Values estimated by a neural network for real and hypothetical materials (not calculations):

[ML-r²SCAN] crystalline ZrWN2 on amorphous Al2O3 with 4.5 O/nm² between them (remark: a learned potential made the glass; this method failed a lab check): effective metal work function = 4.71 eV
[ML-r²SCAN] Pd/a-HfSiO4 interface (remark: a learned potential made the glass; this method failed a lab check): effective metal work function = 5.17 eV
[ML-r²SCAN] crystalline WTa/a-SiO2 interface (remark: a learned potential made the glass; this method failed a lab check): effective metal work function = 4.19 eV
[ML-r²SCAN] W3Cr on amorphous HfO2 (remark: a learned potential made the glass; this method failed a lab check): effective metal work function = 3.85 eV
[ML-r²SCAN] crystalline Hf3InN4 on amorphous Al2O3 (remark: a learned potential made the glass; this method failed a lab check): effective metal work function = 4.67 eV
[ML-r²SCAN] crystalline Au3V/a-SiO2 interface (remark: a learned potential made the glass; this method failed a lab check): effective metal work function = 4.65 eV
[ML-r²SCAN] crystalline MoNbC2/a-SiO2 interface (remark: a learned potential made the glass; this method failed a lab check): effective metal work function = 4.16 eV
[ML-r²SCAN] Pd3Nb/a-ZrO2 interface (remark: a learned potential made the glass; this method failed a lab check): effective metal work function = 4.42 eV
[ML-r²SCAN] Al3Mn on amorphous ZrO2 (remark: a learned potential made the glass; this method failed a lab check): effective metal work function = 3.61 eV
[ML-r²SCAN] largely disordered NiSr on amorphous Al2O3 (remark: a learned potential made the glass; this method failed a lab check): effective metal work function = 3.16 eV
[ML-r²SCAN] largely disordered La3Cr/a-Al2O3 interface (remark: a learned potential made the glass; this method failed a lab check): effective metal work function = 3.28 eV
[ML-r²SCAN] largely disordered PtSn/a-HfO2 interface (remark: a learned potential made the glass; this method failed a lab check): effective metal work function = 4.46 eV
[ML-r²SCAN] Fe3Al on amorphous HfO2 with 4.5 O/nm² between them (remark: a learned potential made the glass; this method failed a lab check): effective metal work function = 4.24 eV
[ML-r²SCAN] CdNi on amorphous Al2O3 with 2 O/nm² between them (remark: a learned potential made the glass; this method failed a lab check): effective metal work function = 4.52 eV
[ML-r²SCAN] Au3Mn/a-HfSiO4 interface (remark: a learned potential made the glass; this method failed a lab check): effective metal work function = 4.86 eV
[ML-r²SCAN] largely disordered PbRu/a-HfO2 interface (remark: a learned potential made the glass; this method failed a lab check): effective metal work function = 4.25 eV
[ML-r²SCAN] crystalline Cr3ScLu4/a-Al2O3 interface, with 7 interfacial O atoms per nm² (remark: a learned potential made the glass; this method failed a lab check): effective metal work function = 3.21 eV
[ML-r²SCAN] HfPt/a-Al2O3 interface, with 7 interfacial O atoms per nm² (remark: a learned potential made the glass; this method failed a lab check): effective metal work function = 4.32 eV
[ML-r²SCAN] largely disordered MgRu on amorphous Al2O3 (remark: a learned potential made the glass; this method failed a lab check): effective metal work function = 3.65 eV
[ML-r²SCAN] largely disordered Ru3Sr/a-HfO2 interface (remark: a learned potential made the glass; this method failed a lab check): effective metal work function = 3.59 eV
[ML-r²SCAN] crystalline Rh3YN4/a-ZrO2 interface, with 4.5 interfacial O atoms per nm² (remark: a learned potential made the glass; this method failed a lab check): effective metal work function = 4.57 eV
[ML-r²SCAN] Sr3Ir/a-SiO2 interface (remark: a learned potential made the glass; this method failed a lab check): effective metal work function = 2.86 eV
[ML-r²SCAN] V3Au/a-HfO2 interface (remark: a learned potential made the glass; this method failed a lab check): effective metal work function = 3.92 eV
[ML-r²SCAN] crystalline W3YN4 on amorphous Al2O3 (remark: a learned potential made the glass; this method failed a lab check): effective metal work function = 4.08 eV
[ML-r²SCAN] crystalline La/a-Al2O3 interface (remark: a learned potential made the glass; this method failed a lab check): effective metal work function = 3.40 eV
[ML-r²SCAN] LaIn/a-Al2O3 interface (remark: a learned potential made the glass; this method failed a lab check): effective metal work function = 3.41 eV
[ML-r²SCAN] BeAl/a-ZrO2 interface (remark: a learned potential made the glass; this method failed a lab check): effective metal work function = 3.66 eV
[ML-r²SCAN] crystalline MoAlN2/a-ZrO2 interface (remark: a learned potential made the glass; this method failed a lab check): effective metal work function = 3.65 eV
[ML-r²SCAN] crystalline Al3Mo on amorphous HfSiO4 (remark: a learned potential made the glass; this method failed a lab check): effective metal work function = 4.03 eV
[ML-r²SCAN] crystalline V3NbC4/a-HfO2 interface (remark: a learned potential made the glass; this method failed a lab check): effective metal work function = 4.36 eV
[ML-r²SCAN] Tc3Mn/a-Al2O3 interface (remark: a learned potential made the glass; this method failed a lab check): effective metal work function = 4.18 eV
[ML-r²SCAN] Pb3Ni/a-ZrO2 interface (remark: a learned potential made the glass; this method failed a lab check): effective metal work function = 4.17 eV